These calculated values have been blurred a little, so none is exact

approximate HSE06 gives Be migration by the interstitial mechanism in InP (space group F-43m) (zinc-blende, charge +2) a three-dimensional migration energy of 1.06 eV. approximate r2SCAN gives C migration by the interstitial mechanism in Y2O3 (space group Ia-3) (bixbyite, charge -2) a migration barrier along [0 1 0] of 2.02 eV. approximate HSE06 predicts that a nearest-neighbor Vac_O–Vac_O pair in monoclinic hafnia (space group P21/c, monoclinic) has a double acceptor level (2-/-) above Ev of 5.43 eV. approximate HSE06 predicts that a nearest-neighbor Sc_Si–C_Si pair in 4H-silicon carbide (space group P63mc, hexagonal) has a binding energy ((C_Si-Sc_Si)^{0} from C_Si^{0} + Sc_Si^{0}, > 0 is attractive) of 0.66 eV. approximate HSE06 predicts that antimony diffusing interstitially in ordered zinc-blende SiGe (space group F-43m, cubic) (q = +1) (remark: In r2SCAN a form with the displaced host atom further from the guest, or the host further rearranged, lies up to 0.2 eV below the lowest compact form; In r2SCAN the search met a form with two or more host atoms on other elements' sites, 1.3 eV under the path's top) has a three-dimensional migration energy of 1.06 eV. approximate HSE06 predicts that C on O's site next to F on O's site in β-Ga2O3 (space group C2/m) (remark: C_O–F_O(+6) may not be converged; C_O(+5) may not be converged) has a binding energy ((C_O-F_O)^{6+} from C_O^{5+} + F_O^{+}, > 0 is attractive) of -1.04 eV. approximate HSE06 gives interstitial O next to interstitial O in monoclinic ZrO2 (space group P21/c) a binding energy (Fermi level in the middle of the gap, > 0 is attractive) of -0.02 eV. approximate HSE06 gives a nearest-neighbor Vac_O–N_O pair in alpha-quartz germania (space group P3121, trigonal) (remark: N_O–v_O(0) has rearranged away from the named sites; N_O–v_O(-1) has rearranged away from the named sites) an acceptor level (-/0) above Ev of 4.49 eV. approximate HSE06 predicts that a nearest-neighbor H_i–H_i pair in sinoite (disilicon dinitride oxide) has a binding energy ((H_i-H_i)^{0} from H_i^{-} + H_i^{+}, > 0 is attractive) of 2.91 eV. approximate HSE06 gives a nearest-neighbor Sn_Zn–F_O pair in zinc oxide (ZnO) a binding energy ((F_O-Sn_Zn)^{+} from F_O^{+} + Sn_Zn^{+} + e⁻, > 0 is attractive) of 1.05 eV. approximate HSE06 gives a nearest-neighbor Vac_Ga–Zn_Ga pair in gallium arsenide (GaAs) (remark: Zn_Ga–v_Ga can rearrange into a lower defect; v_Ga can rearrange into a lower defect) a binding energy ((Zn_Ga-Vac_Ga)^{4-} from Zn_Ga^{-} + Vac_Ga^{3-}, > 0 is attractive) of -1.55 eV. approximate HSE06 gives a nearest-neighbor Vac_O–Al_Hf pair in HZO (HfZrO4) (space group Pc, monoclinic) (ordered alloy) a binding energy (neutral pair from neutral constituents, > 0 is attractive) of 3.57 eV.